Estimated by a model fitted to DFT

BN (space group F-43m), F in place of one N atom paired with an extra, interstitial Fe atom / surrogate HSE06 (remark: shallow levels aren't counted) / transition level above valence band (+2/+1) 2.6 eV
monoclinic ZrO2 (space group P21/c), K_Zr-Sc_Zr complex / surrogate HSE06 (remark: shallow levels aren't counted) / -1/-2 charge-state transition energy above the VBM 1.29 eV
baddeleyite-type HfO2, nearest-neighbour configuration of an empty O lattice site and the Li interstitial / ML-estimated HSE06 (remark: shallow levels aren't counted) / transition level above valence band (0/-1) 5.16 eV
bulk 2H-WS2, magnesium at a tungsten site next to niobium in place of one tungsten atom / estimated HSE06 (remark: shallow levels aren't counted) / transition level above valence band (-1/-2) 0.86 eV
diamond cubic Si, substitutional Be on the Si site with O occupying one Si site as its nearest neighbour / surrogate HSE06 (remark: shallow levels aren't counted) / ε(0/-1) referenced to the valence band edge 1.02 eV
α-quartz SiO2, Zr_Si substitution beside Na in place of one Si atom / ML-estimated HSE06 (remark: shallow levels aren't counted) / ε(-1/-2) − E_V 3.97 eV
rhombohedral LaAlO3 (space group R-3c), P_O-Zr_Al pair / surrogate HSE06 (remark: shallow levels aren't counted) / +4/+2 level, VBM-referenced 1.73 eV
bixbyite In2O3, N_O substitutional defect and Cl substituting for O on neighbouring sites / estimated HSE06 (remark: shallow levels aren't counted) / ε(+2/+1) − E_V 1.27 eV
α-Al2O3, P replacing an O atom paired with a vacancy on the Al site / ML-HSE06 (remark: shallow levels aren't counted) / -3/-4 level, VBM-referenced 5.09 eV
HfSiO4 (space group I41/amd), In_Si-C_i pair / ML-estimated HSE06 (remark: shallow levels aren't counted) / transition level for -3/-4 relative to the VBM 7.19 eV
zinc-blende ZnSe, Ta atom occupying a Zn site paired with a Fe atom at an interstitial site / ML-predicted HSE06 (remark: shallow levels aren't counted) / thermodynamic +1/0 level above the valence band 2.02 eV
zinc-blende BAs, nearest-neighbour configuration of Ta at a site normally held by B and substitutional Sb on the B site / surrogate HSE06 (remark: shallow levels aren't counted) / transition level above valence band (+3/+2) 0.32 eV
InGaZnO4 (space group P2/m), complex of a Se atom occupying an O site and Zn at a Ga site, an ordered alloy / surrogate HSE06 (remark: shallow levels aren't counted) / position of the 0/-1 level above the VBM 1.54 eV
germanium, nearest-neighbor pair of a Cl_i interstitial and I on the Ge site / ML-predicted HSE06 (remark: shallow levels aren't counted) / +1/0 level relative to the VBM 0.59 eV
bromellite (BeO), C at an interstitial site in the first coordination shell of Cl substituting for O / estimated HSE06 (remark: shallow levels aren't counted) / transition level above valence band (0/-1) 5.34 eV
hexagonal La2O3 (space group P-3m1), C on the La sublattice as a nearest neighbour of a single Si atom replacing La / ML-predicted HSE06 (remark: shallow levels aren't counted) / -4/-6 ionization level above the VBM 4.85 eV
quartz-type GeO2, Hf_Ge-Ni_i pair / ML-HSE06 (remark: shallow levels aren't counted) / transition level above valence band (+2/+1) 2.23 eV
zinc-blende GaSb, Mo at a Ga site next to a Li interstitial / estimated HSE06 (remark: shallow levels aren't counted) / transition level above valence band (+2/+1) 0.11 eV
wurtzite GaN, O_N-Cu_i complex / ML-predicted HSE06 (remark: shallow levels aren't counted) / location of ε(+2/0) above the valence band edge 2.37 eV
wurtzite ZnO (space group P63mc), Cl_O substitution paired with interstitial Cr / ML-estimated HSE06 (remark: shallow levels aren't counted) / +2/+1 thermodynamic level (from VBM) 1.76 eV
4H-SiC, F substituting for C and Sn occupying one C site on neighbouring sites / ML-HSE06 (remark: shallow levels aren't counted) / location of ε(0/-1) above the valence band edge 2.84 eV
wurtzite AlN, K on Al's site next to Ti on Al's site / estimated HSE06 (remark: shallow levels aren't counted) / +2/+1 thermodynamic level (from VBM) 0.18 eV
rock-salt MgO, substitutional Na on the Mg site and the Fe_Mg substitutional defect on neighbouring sites / ML-predicted HSE06 (remark: shallow levels aren't counted) / location of ε(+1/0) above the valence band edge 0.99 eV
HfZrO4 (space group Pc), Sr in place of one Hf atom beside Cd substituting for Zr, an ordered alloy / estimated HSE06 (remark: shallow levels aren't counted) / position of the +2/+1 level above the VBM 0.45 eV
2H-MoS2 (space group P63/mmc), one Zr atom in place of a host Mo atom immediately neighbouring a vacancy on the Mo sublattice / ML-predicted HSE06 (remark: shallow levels aren't counted) / (-1/-2) level measured from the valence band maximum 0.32 eV
C-type scandium(III) oxide, Cr interstitial defect complexed with a vanadium interstitial defect / ML-hybrid DFT (HSE06) (remark: shallow levels aren't counted) / (3+/4+) defect level above the top of the valence band 2.27 eV
rutile SnO2, Ca on Sn's site next to interstitial F / estimated HSE06 (remark: shallow levels aren't counted) / transition level above valence band (+1/0) 0.37 eV
fluorite CeO2, Ni on Ce's site next to Sn on Ce's site / ML-HSE06 (remark: shallow levels aren't counted) / (+1/0) level measured from the valence band maximum 0.73 eV
zinc-blende AlAs, nearest-neighbour configuration of Ti on the Al sublattice and substitutional Se on the As site / ML-estimated HSE06 (remark: shallow levels aren't counted) / transition level for +1/0 relative to the VBM 1.37 eV
monoclinic Ga2O3, P on Ga's site next to interstitial F / ML-HSE06 (remark: shallow levels aren't counted) / thermodynamic charge transition level (+1/-1) from the valence band 3.91 eV
fluorite CaF2, first-neighbour pair formed by S on the F sublattice and one N atom in place of a host F atom / surrogate HSE06 (remark: shallow levels aren't counted) / ε(-1/-3) above the valence band maximum 6.18 eV
bixbyite Y2O3, Ge on Y's site next to P on Y's site / ML-predicted HSE06 (remark: shallow levels aren't counted) / transition level above valence band (+3/+1) 3.18 eV